Neural-network predictions for real and hypothetical materials (not simulated directly):

Compound & Space group & Case & Functional & Remark & Result \\
\hline
AlSiTe3 & P-31m & - & ML-r2SCAN+rVV10 & - & effective mass of holes 0.6 m_0 \\
C$_{32}$H$_{26}$Ta$_2$N$_4$O$_{10}$ & P-1, triclinic & - & ML-r2SCAN+rVV10 & - & heat of formation -0.4 eV per atom \\
Os(0001) coating on olivine-type Mg$_2$SiO$_4$(100) & - & - & ML-r2SCAN+rVV10 with HSE06 band edges & - & electron barrier height 3.7 eV \\
ZrO(C2O4) & P63/m & - & ML-r²SCAN & - & average linear thermal expansion coefficient at 300 K 9 10⁻⁶/K \\
P63/mmc PtSb(10-11) on R-3m YOF(0001) & - & - & ML-r2SCAN+rVV10 with HSE06 band edges & this method failed a lab check & electron barrier height 3.6 eV \\
LaY$_{0.25}$Al$_{0.75}$O$_3$/CaGeO$_3$, coherently strained to (001)-oriented SrTiO$_3$ & - & - & an ML model of a dielectric-dependent hybrid + spin-orbit coupling & this method failed a lab check & conduction band offset of the second layer with respect to the first layer -2.7 eV \\
BaF$_2$(110)/KO(111) & - & - & ML-r2SCAN+rVV10 with HSE06 band edges & - & valence band offset of the film with respect to the substrate -4.6 eV \\
amorphous Ga51Zn49 oxide & - & - & ML-r2SCAN+rVV10 & a learned potential made the glass & density ρ 5.3 g/cc \\
K$_4$CeY$_3$S$_8$ & R-3m, rhombohedral & - & ML-r²SCAN & - & shear modulus of elasticity 30 GPa \\
Bi$_9$Zn$_8$Si$_8$ & F-43m, cubic & neutral Bi vacancy, Bi-rich growth conditions & ML-r²SCAN & - & E$_{form}$ 1.0 eV \\
Y$_7$Bi$_4$ & C2/m, monoclinic & - & ML-r2SCAN+rVV10 & - & predicted bandgap energy 0.0 eV \\
LaPtInGa$_2$ & P4/nmm, tetragonal & - & ML-r²SCAN & - & heat of formation -0.9 eV per atom \\
CaBrI & Pnma & (100) surface & ML-r²SCAN & - & ionization potential 7.1 eV \\
Ba$_3$CrMn$_2$O$_9$ & C2/m, monoclinic & - & ML-r2SCAN+U & - & effective mass of holes 4 m_0 \\
amorphous Hf$_{0.62}$Si$_{0.33}$Ta$_{0.05}$O$_{2.025}$ & - & - & ML-r²SCAN & a learned potential made the glass & low-frequency dielectric constant 12 \\
Pm-3m KNiF3(100) on Fm-3m KF(100), fit 2 & - & - & ML-r2SCAN+rVV10 & this method failed a lab check & work of separation (WoS) 1.2 J m-2 \\